Surrogate-model predictions

LaAlO3 (R-3c), Bi migration by the interstitial mechanism, rhombohedral, charge +1 / ML-estimated r2SCAN / migration barrier 1.11 eV
ordered zinc-blende Si0.5Ge0.5, diffusion of interstitial rhenium, charge state 0 / ML-estimated r2SCAN / migration barrier 1.39 eV
monoclinic ZrO2, diffusion of interstitial molybdenum, charge state +6 / ML-estimated HSE06 / migration barrier 2.18 eV
orthorhombic NiSi, diffusion of nickel-site calcium via nickel vacancies / estimated r2SCAN / migration barrier 2.44 eV
garnet Y3Al5O12, diffusion of oxygen-site sulfur via oxygen vacancies, charge state 0 / estimated r2SCAN / migration barrier 3.65 eV
4H-SiC, diffusion of silicon-site zirconium via silicon vacancies, charge state -1 / ML-r2SCAN / migration barrier 3.77 eV
rutile TiO2, diffusion of interstitial fluorine, charge state -1 / ML-r2SCAN / migration barrier 0.5 eV
GaSb (F-43m), Pt migration by the interstitial mechanism, zinc-blende, charge 0 / surrogate r2SCAN / migration barrier 0.54 eV
zinc-blende BN, diffusion of interstitial cobalt, charge state +2 / ML-predicted HSE06 / migration barrier 1.53 eV
orthorhombic YF3, diffusion of interstitial tantalum, charge state +2 / ML-estimated r2SCAN / migration barrier 1.67 eV
C (Fd-3m), Nb migration by the vacancy mechanism, diamond-cubic, on C's site, paired with a vacancy of C, charge -1 / ML-estimated r2SCAN / migration barrier 9.04 eV
ZnSe, diffusion of interstitial palladium, charge state +1 / ML-estimated r2SCAN / migration barrier 0.26 eV
bixbyite Y2O3, diffusion of interstitial titanium, charge state +3 / estimated HSE06 / migration barrier 1.93 eV
ZnO, diffusion of zinc-site zirconium via zinc vacancies, charge state 0 / estimated r2SCAN / migration barrier 1.46 eV
AlN (P63mc), Co migration by the interstitial mechanism, wurtzite, charge +3 / estimated HSE06 / migration barrier 2.9 eV
CdTe, diffusion of interstitial antimony, charge state +1 / ML-predicted r2SCAN / migration barrier 0.56 eV
CaF2 (Fm-3m), Si migration by the vacancy mechanism, fluorite-type, on Ca's site, paired with a vacancy of Ca, charge 0 / ML-estimated r2SCAN / migration barrier 2.1 eV
Ge, diffusion of interstitial phosphorus, charge state -1 / estimated r2SCAN / migration barrier 0.64 eV
zinc-blende ZnS, diffusion of interstitial tin, charge state +2 / estimated r2SCAN / migration barrier 0.99 eV
ZrSiO4 (I41/amd), Fe migration by the interstitial mechanism, zircon-type, charge +2 / ML-estimated r2SCAN / migration barrier 0.55 eV
MgO, diffusion of interstitial arsenic, charge state +5 / ML-predicted r2SCAN / migration barrier 3.17 eV
GaP, diffusion of interstitial nitrogen, charge state 0 / ML-predicted r2SCAN / migration barrier 1.25 eV
rhombohedral LiTaO3, diffusion of interstitial gold, charge state +1 / surrogate r2SCAN / migration barrier 1.59 eV
rutile GeO2, diffusion of interstitial iron, charge state +2 / estimated HSE06 / migration barrier 0.92 eV